README: all listed values are machine-learned estimates of what the stated method would give and should not be cited as calculations or measurements. Some random noise has been added.

Going by ML-estimated r2SCAN, the impurity-modified work of separation for Ti(0001) on BaO-ended BaZrO3(001) (cubic perovskite structure) with H at 0.58 monolayer coverage between them (remark: not checked against measurements) should be 0.91 J/m2.
ML-estimated HSE06 puts the pair binding energy (neutral charge states, negative if unbound) for the Fe interstitial directly beside the Y_Ge substitutional defect in germanium at 1.97 eV.
The predicted interface segregation energy (referenced to the dopant inside the semiconductor, negative if the best interface site attracts it) for an interstitial Al atom at the buried interface of Ca5Si3-covered Ge(111) (remark: an idealized interface), using ML-estimated r2SCAN, is -1.87 eV.
Entry for P substituting for Ge next to a single C atom replacing O in rutile GeO2 (remark: all defects neutral): ML-estimated HSE06 pairwise binding energy = 2.1 eV.
Turning to substitutional S at the interface between PdSn4 and Si(110) (remark: an idealized interface), the ML-estimated r2SCAN dopant segregation energy (positive if the dopant prefers the semiconductor interior to every interface site) amounts to -2.53 eV.
For Cu on the Zr sublattice next to Pd at an interstitial site in zircon, ZrSiO4, the pair stabilization energy (energy saved by combining two neutral defects into a neutral complex) at the ML-estimated HSE06 level of theory is 6.6 eV.
System: an interstitial vanadium atom held at a vacant site bordered by three In in substitutional positions in silicon; functional: ML-estimated HSE06; trap binding energy (last interstitial only, all species neutral, positive if trapped): 1.73 eV.
In the case of the Au(001)/GeO2(100) (rutile structure) interface with an amount of Cl equivalent to 0.33 ML (remark: this method failed a lab check: a work of adhesion's change between two substrates), the work of adhesion (energy per area to part the interface into relaxed surfaces, leaving the impurity where the energy is lower) from ML-estimated r2SCAN+rVV10 is about 0.3 J/m².
Here the pair stabilization energy (energy saved by combining two neutral defects into a neutral complex) for germanium containing Sn on the Ge sublattice and interstitial Zn as nearest neighbours is given by ML-estimated HSE06 as 0.37 eV.
Modelling θ-Al2O3 containing Zn on the Al sublattice and the W_i defect as nearest neighbours with ML-estimated HSE06, one finds that the pair binding strength (energy by which the neutral pair lies below its separate neutral constituents) is about 6.4 eV.
[ML-estimated HSE06] The pairing energy (isolated neutral defects minus neutral pair, positive if bound) for a vacant Mo site directly beside Ga occupying one Mo site in monolayer MoSe2 is 1.0 eV.
What does ML-estimated r2SCAN give for the best-site segregation energy (interface minus semiconductor interior) of YGe on Ge(001) with a single Mo interstitial at the interface (remark: an idealized interface)? -1.70 eV.
